Estimates, from a fitted model

ML-estimated band gap [electronvolts]
La₁.₇₅Gd₀.₂₅MnNiO₆ 1.5
Cu₇GeSe₅F 1.3
cubic Al₀.₇₅Ga₀.₂₅Sb [F-43m] 1.3
La₀.₉₈Y₀.₀₂Cd₃P₃ 0.72
CsLa2CuTe4 [Cmcm] 1.3
BaS₂P₄ 2.1
LuNaTe₂ 2.3
Nb₄ScS₈ 0.38
B₀.₀₀₁C₀.₉₉₉ 5.5
Na3Y3Zn4TeS9 2.7
FeLiS₂ 1.2
ZrRbF₅ 8.6
CuErSrO₃ 3.4
I₀.₉Cl₀.₁F 2.4
CdCu₂Cl₄ 3.3
Eu(AsS2)2 1.7
Mo₄Li₂Sr₅O₁₈ 3.7
PbAl₅RbO₉ 4.7
Cs₂CdSe₈Si₃ 2.8
In0.5P0.26Ga0.74As0.5 0.78
Bi0.44Sb1.56Te3 0.17
BaBi₁.₅Sb₀.₅Se₂ 0.58
CdSiAs1.94P0.06 1.6
Zn₁.₁Ga₁.₈Ge₀.₀₅Si₀.₀₅O₄ 4.6
Tl6Sn2S7 1.8
Cd₀.₅Ga₀.₆In₁.₆₅Ag₀.₂₅Te₄ 0.9
LaN5C3 [P212121] 4.4
Sc4Tl2O9 3.4
Sn₀.₅Ge₀.₅Se 1.0
CrTeS₄ 1.0
K₁.₉₅Cs₀.₀₅In₂SnS₆ 2.6
Mg₃LaP₃ 1.1